Approximate values: calculated results with some random noise added.

Entry for a vertical MoxW1−xTe2 (x = 0.5)/MoSeS heterostructure of monolayers: approximate r2SCAN+rVV10 with HSE06 band edges conduction band lineup (Mo0.5W0.5Te2 measured from MoSeS) = about 0.6 eV.
Note that the approximate r2SCAN maximum saddle-point energy of jumps in which the solute moves for Al migration by the vacancy mechanism in HfO2 (P21/c, monoclinic, on Hf's site, paired with a vacancy of Hf, charge -5) (remark: The guest and the vacancy have formal charges of one sign, so they may repel, and be kept together only by the definition) is about 1.2 eV.
The approximate HSE06 + SOC result for the shift in the Schottky barrier for electrons of B substituting for Si in plane 3 (site 4, 4 Si neighbors) at the a-Ti0.50Si0.50/Si interface, sample 14 is about 0.48 eV.
The predicted pairing energy for neutral pair from neutral constituents (energy cost of separating the pair) for a Cu–Al defect pair (Cu_i–Al_Si) in diamond cubic Si (Fd-3m, #227), using approximate HSE06, is about 1.41 eV.
The approximate HSE06 prediction for the pairing energy for neutral pair from neutral constituents (energy cost of separating the pair) of a Si–Mg defect pair (Si_B–Mg_B) in h-BN (P63/mmc, #194) is 3.11 eV.
Turning to monolayer phosphorene on Pt(100), the approximate r2SCAN+rVV10 Wad (unrelaxed) amounts to about 3.14 J m-2.
Result for MoB on Cd2SeTe(110) (remark: this method failed its lab check), approximate r2SCAN with HSE06 band edges level, Schottky barrier Φn: -0.08 eV.
Checked the approximate r2SCAN binding energy between a solute atom and a vacancy (positive if favourable) for Vac_Ir-mediated Re_Ir diffusion in fcc Ir and got about 0.0 eV.
In the approximate r2SCAN+rVV10 with HSE06 band edges description of a vertical MgAl2Se4/WS2 heterostructure of monolayers (remark: this method failed a lab check: barrier for holes), the valence band lineup (WS2 measured from MgAl2Se4) is about -0.4 eV.
If approximate r2SCAN is used for Si migration by the interstitial mechanism in TiO2 (P42/mnm, rutile, charge +4), the resulting Em along [0 0 1] is about 0.02 eV.
With the approximate HSE06 functional, the metastable charge-state transition level (0/−) under the CBM for O-site C (C_O) in HfZrO4 (Pc, #7, ordered arrangement of the alloy atoms) works out to 2.91 eV.
For the charge-state transition level (+/−) referenced to the VBM of a S–B defect pair (S_N–B_Al) in wurtzite AlN (P63mc, #186), approximate r2SCAN yields about 4.08 eV.
Approximate r2SCAN (Ansatz, on a learned potential's structure, coarse mesh) average segregation energy per defect for a Σ17(410) grain boundary in Cu with substitutional O at the loose site: -0.90 eV.
System: F as an interstitial at the interface of In0.25Ga0.75N on GaN(0001) (2.85×10¹⁴ per cm²); functional: approximate r2SCAN; impurity segregation energy (interface minus bulk GaN): -0.6 eV.
